Task: estimate the ML-HSE06 + spin-orbit coupling result for the Ge/InGaP (56.25% In) heterojunction (substrate: Al₀.₆₂₅Ga₀.₃₇₅As(110)) (remark: this method failed a lab check).
Answer: electron barrier from the first layer into the second 0.2 eV

Task: estimate the ML-HSE06 + spin-orbit coupling result for the Ge/SiGe (18.75% Ge) heterojunction (substrate: InP(001)) (remark: this method failed a lab check).
Answer: electron barrier from the first layer into the second -0.3 eV

Q: What does ML-HSE06 + spin-orbit coupling give for the InAsP (62.5% P)/In₀.₃₁₂₅Al₀.₆₈₇₅As₀.₈₇₅Sb₀.₁₂₅ heterojunction (substrate: InP(001)) (remark: this method failed a lab check)?
A: The electron barrier from the first layer into the second is 0.6 eV.

Q: What does ML-HSE06 + spin-orbit coupling give for the In₀.₁₈₇₅Al₀.₈₁₂₅As₀.₁₂₅Sb₀.₈₇₅/Zn₀.₆₂₅Mg₀.₃₇₅S₀.₂₅Te₀.₇₅ heterojunction (substrate: GaSb(001)) (remark: this method failed a lab check)?
A: The electron barrier from the first layer into the second is -0.2 eV.

Task: estimate the ML-HSE06 + spin-orbit coupling result for the InAs/In₀.₈₁₂₅Al₀.₁₈₇₅As₀.₈₁₂₅P₀.₁₈₇₅ heterojunction (substrate: InP(001)) (remark: this method failed a lab check).
Answer: electron barrier from the first layer into the second 0.4 eV

Task: estimate the ML-HSE06 + spin-orbit coupling result for the InAlAs (12.5% In)/GaAs heterojunction (substrate: Al₀.₁₈₇₅Ga₀.₈₁₂₅P(001)) (remark: this method failed a lab check).
Answer: electron barrier from the first layer into the second 0.4 eV

Task: estimate the ML-HSE06 + spin-orbit coupling result for Si/Si0.46875Ge0.53125 on Ge0.9375Sn0.0625(001) (remark: this method failed a lab check).
Answer: electron barrier from the first layer into the second 0.4 eV

Q: What does ML-HSE06 + spin-orbit coupling give for the AlGaN (12.5% Al)/InGaN (6.25% In) heterojunction (substrate: GaN(101̄0)) (remark: this method failed a lab check)?
A: The electron barrier from the first layer into the second is -0.3 eV.

Task: estimate the ML-HSE06 + spin-orbit coupling result for the InGaAs (93.75% In)/In₀.₄₃₇₅Al₀.₅₆₂₅As₀.₄₃₇₅Sb₀.₅₆₂₅ heterojunction (substrate: GaSb(001)) (remark: this method failed a lab check).
Answer: electron barrier from the first layer into the second 1.0 eV

Task: estimate the ML-HSE06 + spin-orbit coupling result for the In₀.₁₂₅Al₀.₃₇₅Ga₀.₅As₀.₁₂₅P₀.₈₇₅/Al₀.₅₆₂₅Ga₀.₄₃₇₅As₀.₈₇₅Sb₀.₁₂₅ heterojunction (substrate: GaAs(110)) (remark: this method failed a lab check).
Answer: electron barrier from the first layer into the second 0.1 eV

Task: estimate the ML-HSE06 + spin-orbit coupling result for the AlGaAs (81.25% Al)/Al₀.₀₆₂₅Ga₀.₉₃₇₅As₀.₆₂₅P₀.₃₇₅ heterojunction (substrate: Si₀.₂₁₈₇₅Ge₀.₇₈₁₂₅(001)) (remark: this method failed a lab check).
Answer: electron barrier from the first layer into the second 0.1 eV

Task: estimate the ML-HSE06 + spin-orbit coupling result for the InGaP (37.5% In)/MgS heterojunction (substrate: GaAs(001)) (remark: this method failed a lab check).
Answer: electron barrier from the first layer into the second 0.4 eV